Machine-learning estimates, not calculations

TaN [P-6m2], N-site In with an adjacent N vacancy, WC-type; ML-r2SCAN; kinetic barrier to long-range diffusion: 5.31 eV
Ge [Fd-3m], Mn migration by the vacancy mechanism, diamond-cubic, on Ge's site, paired with a vacancy of Ge, charge +2; ML-predicted r2SCAN; activation energy for migration: 1.16 eV
SiC, As on the C site paired with a C vacancy with charge +1, 4H; ML-predicted r2SCAN; activation energy for migration: 4.84 eV
HfO2 [P21/c], mobile interstitial Pd in charge state +2, monoclinic; ML-estimated r2SCAN; kinetic barrier to long-range diffusion: 3.7 eV
ZnO [P63mc], +3 state of diffusing N interstitials, wurtzite; surrogate r2SCAN; hopping barrier for long-range diffusion: 1.34 eV
CoSi2, vacancy-mediated Hf_Si (V_Si partner), fluorite-type; surrogate r2SCAN; migration barrier: 2.21 eV
Al2O3, vacancy-mediated Re_Al (V_Al partner) with charge -3, θ-phase; ML-predicted r2SCAN; migration barrier: 2.86 eV
ZnS [F-43m], +1 state of interstitially diffusing Ta, zinc-blende; ML-estimated r2SCAN; migration enthalpy: 1.13 eV
rock-salt MgO, interstitial Sn in charge state 0; ML-estimated r2SCAN; hopping barrier for long-range diffusion: 0.53 eV
LaAlO3, Cr_int with charge +4, rhombohedral; ML-estimated r2SCAN; kinetic barrier to long-range diffusion: 2.26 eV
rock-salt TaC, Ga_C–V_C complex; estimated r2SCAN; energy barrier for diffusion (excluding formation): 4.24 eV
CaF2 [Fm-3m], Pt migration by the interstitial mechanism, fluorite-type, charge 0; estimated r2SCAN; migration barrier: 1.18 eV
BAs [F-43m], Hf migration by the vacancy mechanism, zinc-blende, on B's site, paired with a vacancy of B, charge 0; estimated r2SCAN; kinetic barrier to long-range diffusion: 4.04 eV
C [Fd-3m], Ag migration by the vacancy mechanism, diamond-cubic, on C's site, paired with a vacancy of C, charge 0; surrogate r2SCAN; hopping barrier for long-range diffusion: 8.54 eV
SiGe, ordered as zinc blende (the real alloy is random), I_i^-1; ML-r2SCAN; diffusion barrier: 1.38 eV
ZnSe [F-43m], Ta interstitial [0], zinc-blende; ML-predicted r2SCAN; migration barrier: 1.04 eV
zinc-blende AlAs, -2 state of O_i; estimated HSE06; kinetic barrier to long-range diffusion: 1.92 eV
LiTaO3 [R3c], Te migration by the interstitial mechanism, rhombohedral, charge -2; ML-r2SCAN; activation energy for migration: 1.22 eV
Cu2O [Pn-3m], interstitial Co atoms in charge state +2, cuprite; ML-estimated r2SCAN; kinetic barrier to long-range diffusion: 0.61 eV
zinc-blende GaAs, C_Ga–V_Ga complex in the -2 charge state; estimated r2SCAN; energy barrier for diffusion (excluding formation): 3.11 eV
In0.5Ga0.5As, with In and Ga in alternate (001) planes (the real alloy is mostly random), I in interstitial configuration, q = -1; ML-r2SCAN; long-range migration barrier: 0.77 eV
HfZrO4 [Pc], interstitial Ta diffusion, ordered ferroelectric, charge +5; ML-estimated r2SCAN; migration energy: 2.46 eV
ZrSiO4 [I41/amd], interstitial Ta atoms in the +5 charge state, zircon-type; surrogate HSE06; migration barrier: 1.11 eV
bixbyite In2O3, Ge in interstitial configuration, q = +2; estimated r2SCAN; hopping barrier for long-range diffusion: 1.29 eV